## Fe$_7$Pt$_6$ (space group No. 166)
ML-r²SCAN results
plasma frequency: 4.0 eV

## NbMoMgGa$_2$ (space group No. 63)
ML-r²SCAN+rVV10 results
estimated electronic band gap: 0.0 eV